{"compound": "a-ZrO₂ covered by largely disordered Sc₃Os, with 2 interfacial O atoms per nm²", "method": "ML-r²SCAN", "remark": "a learned potential made the glass", "unrelaxed work of separation [J/m²]": 5.02}
{"compound": "a-Te-Si-Sb (23 at.% Si and 17 at.% Sb, balance Te)", "method": "ML-r²SCAN+D3", "remark": "a learned potential made the glass", "formation energy [eV/atom]": 0.02}
{"compound": "Al₅Cr₃Ge₃H₄", "space_group": "Pmmm", "method": "ML-r²SCAN", "mean linear thermal expansion at 300 K [ppm/K]": 14.3}
{"compound": "amorphous SiO₂/HfO₂ with a mixed-oxide dipole layer (50% Mg, 50% Y, 3.6×10¹⁴ cations/cm²)", "method": "ML-r²SCAN", "remark": "a learned potential made the glass; this method failed a lab check; the HfO2 is largely crystalline", "threshold shift [V]": -0.371}
{"compound": "CaCr₂P₂ (calcium chromium phosphide)", "space_group": "Fddd", "system": "(110) slab", "method": "ML-r²SCAN", "work function [eV]": 3.84}
{"compound": "Ga₁₆BiAs₁₅ (gallium bismuth arsenide)", "space_group": "I4̄3m", "method": "ML-r²SCAN+rVV10, quasi-harmonic to first order", "mean linear thermal expansion at 300 K by r2SCAN [10⁻⁶/K]": 6.4}
{"compound": "Hf₂Pt₉Au intermetallic", "space_group": "P4/mmm", "method": "ML-r²SCAN", "estimated band gap [eV]": 0.00}
{"compound": "wurtzite-structured AlN(112̄0) covered by Hf(0001)", "method": "ML-r²SCAN+rVV10", "remark": "this method failed a lab check", "work of separation [J/m²]": 2.72}